Neural-network predictions

According to ML-r²SCAN+rVV10 shifted to the HSE06 gap, VSb2Pb2Se4Br5 (space group Imma) has a lowest photon energy with direct absorption coefficient α_dir ≥ 1 μm⁻¹ of 1.83 eV.
At the ML-r²SCAN shifted to the HSE06 gap level, Nb12MoO33 (space group C2) shows a lowest photon energy with direct absorption coefficient α_dir ≥ 1 μm⁻¹ of 4.14 eV.